CsHf4Ta2N9 in P-1, (100) surface | ML-r2SCAN meta-GGA | ionization potential: 3.03 eV
YHTeO4 in Pc, (010) surface | ML-r2SCAN+rVV10 | ionization potential: 6.15 eV
Cd2GeTe4 in I-42m, (001) surface | ML-r2SCAN+rVV10 | ionization potential: 5.27 eV
Na₄SnS₄ in Pnma, (011) face | ML-r2SCAN meta-GGA | ionization potential: 4.80 eV
InAlP₂ in P-4m2, (112) face | ML-r2SCAN meta-GGA | ionization potential: 5.70 eV
BaSe₂ in P6₃/mmc, (10-10) face | ML-r2SCAN meta-GGA | ionization potential: 4.34 eV
Ca₆TiCoAs₂N₄ in P1, (10-1) face | ML-r2SCAN meta-GGA | ionization potential: 2.57 eV
MgBeI₄ in P2₁/c, (111) face | ML-r2SCAN+rVV10 | ionization potential: 6.52 eV